Machine-learning estimates, not calculations

Within ML-predicted r2SCAN+rVV10, P63/mmc MnTe(10-10) on I4/mmm Pr2O2Te(101) is found to have a W_sep of 0.41 J m⁻².

PdGa(100) on a RhSi(111) substrate was studied in ML-predicted r2SCAN+rVV10, where its W_sep equals 2.88 J m⁻².

RuO2(100) on a Ni2Ge(001) substrate was studied in ML-predicted r2SCAN+rVV10, where its W_sep equals 2.42 J m⁻².

P6/mmm NbAu2(10-11) on P21/c Pt5Se4(001) was studied in ML-predicted r2SCAN+rVV10, where its W_sep equals 2.01 J m⁻².

Within ML-predicted r2SCAN+rVV10, P63/mmc MnTe(0001) on F-43m InP(110) is found to have a W_sep of 0.42 J m⁻².

Within ML-predicted r2SCAN+rVV10, PdSi(011) on a Hf3Ge2(100) substrate is found to have a W_sep of 3.09 J m⁻².

NiSb(10-10) on a TiNb3O6(10-11) substrate was studied in ML-predicted r2SCAN+rVV10 (remark: this method failed a lab check: work of separation), where its W_sep equals 0.64 J m⁻².

hexagonal GaN(11-20) on a ZrSe3(001) substrate was studied in ML-predicted r2SCAN+rVV10, where its W_sep equals 0.36 J m⁻².

Within ML-predicted r2SCAN+rVV10, P6/mmm HfB2(10-11) on Pnma Ni2Si(001) is found to have a W_sep of 4.11 J m⁻².

BaAg5(0001) on a Ca2Si(100) substrate was studied in ML-predicted r2SCAN+rVV10 (remark: this method failed a lab check: work of separation), where its W_sep equals 1.25 J m⁻².

TiGa3(112) on a KF(100) substrate was studied in ML-predicted r2SCAN+rVV10 (remark: this method failed a lab check: work of separation), where its W_sep equals 0.58 J m⁻².

Within ML-predicted r2SCAN+rVV10, TiRu(100) on an Au(100) substrate is found to have a W_sep of 4.1 J m⁻².